These calculated values have been blurred a little, so none is exact.

Method: approximate r²SCAN with HSE06 band edges; property: ΦBp; structure: NbRh on GaSb(001) (remark: this method failed its lab check); value: about 0.18 eV.
Next is Ta2AlC(0001) [P6_3/mmc]/Ba2NF(0001) [R-3m] (remark: this method failed a lab check: a barrier's change between two metals on one substrate), where approximate r²SCAN+rVV10 with HSE06 band edges puts the ΦBp at 0.84 eV.
Question: For WSi2 deposited on diamond(110) (remark: this method failed its lab check), what is the ΦBp in approximate r²SCAN with HSE06 band edges? Answer: about 0.77 eV.
Q: What is the approximate r²SCAN with HSE06 band edges ΦBp for Ni3Si deposited on Si(100), with interfacial Y (remark: this method failed its lab check)? A: 1.2 eV.
Our approximate r²SCAN+rVV10 with HSE06 band edges estimate of the ΦBp for Nb2B3(010) [Cmcm]/MgB4(101) [Pnma] (remark: this method failed a lab check: a barrier's change between two metals on one substrate) is about 0.47 eV.
If you need the ΦBp for CaGe2 deposited on AlGaN2(0001) (remark: this method failed its lab check), approximate r²SCAN with HSE06 band edges gives about 2.67 eV.
What does approximate r²SCAN with HSE06 band edges give for the ΦBp of the HfO2/crystalline Rh3Ir interface, interfacial oxygen 7 nm⁻² (remark: a learned potential made the glass; doubtful)? 1.80 eV.
When FeRh(111) [Pm-3m]/Sb2Te2Se(0001) [R-3m] (remark: this method failed a lab check: a barrier's change between two metals on one substrate) is treated with approximate r²SCAN+rVV10 with HSE06 band edges, the ΦBp is 0.53 eV.
The ΦBp that approximate r²SCAN+rVV10 with HSE06 band edges assigns to LuRh2(110) [Fd-3m]/FeAs2(010) [Pnnm] (remark: this method failed a lab check: a barrier's change between two metals on one substrate) is about 0.92 eV.
We report the approximate r²SCAN+rVV10 with HSE06 band edges ΦBp for Pm-3m ScPt(110) on I41/amd Mg2NF(101) (remark: this method failed a lab check: a barrier's change between two metals on one substrate) as about 1.7 eV.
In the case of the single-layer MoSe2/Be0.9Ba0.1O0.86N0.1 interface (remark: a learned potential made the glass; this method failed its lab check), the hole injection barrier from approximate r²SCAN with hybrid band edges is about 0.74 eV.
With approximate r²SCAN with HSE06 band edges, the ΦBp for ScGa2 deposited on N-terminated diamond(100) (remark: this method failed its lab check) is 2.1 eV.
In the case of single-layer BiOI contacted by ZrSiSe (remark: this method failed a lab check: a barrier's change between two contacts, against spectra), the ΦBp from approximate r²SCAN+rVV10 with HSE06 band edges is 2.05 eV.
Property: ΦBp; system: ScRh3(100) [Pm-3m]/WO3(001) [P4/nmm] (remark: this method failed a lab check: a barrier's change between two metals on one substrate); approximate r²SCAN+rVV10 with HSE06 band edges value: 2.56 eV.
This section concerns Ni2In3 deposited on ZnO(10-10) (remark: this method failed its lab check), whose ΦBp in approximate r²SCAN with HSE06 band edges is 2.4 eV.
Within approximate r²SCAN with HSE06 band edges, the ΦBp for LaCu2 on α-Ga2O3(0001) (remark: this method failed its lab check) comes to about 4.74 eV.
Question: For TiCo2 deposited on AlN(10-10) (remark: this method failed its lab check), what is the ΦBp in approximate r²SCAN with HSE06 band edges? Answer: 2.93 eV.
Evaluating the ΦBp for NbTe2 deposited on β-Ga2O3(001) (remark: this method failed its lab check) with approximate r²SCAN with HSE06 band edges gives about 3.70 eV.
